About these data: all values are estimated by a machine-learned model of the named method and are neither calculated nor measured. Some random noise has been added.

Using ML-HSE06, we find that the neutral-pair binding energy (positive when the pair is more stable than its separate neutral parts) for Au at a site normally held by Si with substitutional B on the Ge site as its nearest neighbour in SiGe (F-43m) is 0.5 eV.
We consider the Na-on-Si substitution next to Pd substituting for Si in silicon, for which the ML-HSE06 neutral binding energy (referenced to the two isolated neutral defects, positive if pairing is favoured) is 2.02 eV.
What does ML-HSE06 give for the stepwise interstitial binding energy of the complex formed when an extra Co atom between lattice sites joins a dopant-vacancy complex of composition Sn3V in silicon (remark: all defects neutral)? about 2.0 eV.
Note on Ni at an interstitial site adjacent to C substituting for Si in Si: pair binding strength (energy by which the neutral pair lies below its separate neutral constituents) with ML-HSE06 is -0.1 eV.
